Estimates, from a fitted model

# ML-estimated indentation hardness [GPa]; ML-estimated volume per atom [Å³]; ML-estimated Debye temperature θ_D [K]; ML-estimated linear coefficient of thermal expansion [10⁻⁶ K⁻¹]
Br3.3Rh2.7: 1.65 23 182 20
La0.8Ho2.2NbO7 (C2221): 8.1 13.6 431 9
BaCeAgS3 (Pnma): 2.15 25 240 13
copper manganese phosphide (Cu2MnP): 3.45 12.9 327 17
magnesium germanium phosphide: 8.0 22 400 4.3
tantalum vanadium carbide (Ta0.15V0.85C): 31.9 9.5 836 8
titanium tungsten carbide (Ti0.38W0.62C): 29.8 10.3 635 6.7
Eu2Re3B7 (Pcca): 17.2 11.8 423 7.1
NiSbIr: 3.87 15.3 268 11
tetragonal zirconium antimonide (Zr2Sb) (I4/mcm): 5.6 22 245 11
intermetallic MnPbCo: 2.91 16.8 217 17
tetragonal gadolinium tungsten manganese germanide (GdW1.94Mn0.06Ge2) (I4/mmm): 6.0 18.1 292 9
intermetallic TaAg: 2.23 17.4 266 9
Ta2CuC: 7.8 13.5 298 6.4
KSm(PAu3)2: 2.41 20 161 19
K4O5Se: 1.69 17.8 303 30
intermetallic Fe0.43Co0.57: 2.44 11.6 464 9
intermetallic Mn3Cu6Pd4Pt2: 3.27 13.7 286 14
iron cobalt platinum bromide (FeCoPtBr): 2.19 17.0 201 15
dichlorine trioxide: 1.00 17.4 191 41
BaMgSi2O6: 7.1 13.1 475 11
dysprosium zirconium oxide (Dy2Zr2O7): 12.5 13.1 517 9
Ga4SiS4: 2.96 21 302 12
Hf0.79Zr0.21B2 (P6/mmm): 20.0 9.9 741 5.9
Fe0.7Ge0.3: 4.49 12.4 365 14
intermetallic ZrCuIn: 5.2 18.8 329 12
OsSi2: 13.6 14.0 492 6.1
copper oxide (Cu0.3O0.7): 5.1 11.0 381 13
Bi7Cu4Se12: 1.09 25 167 15
Y1.8La0.2O3 (Fm-3m): 8.3 15.2 474 9
Ga2TiO4F2: 7.9 10.9 559 9
ScFeB4: 21.8 8.7 918 8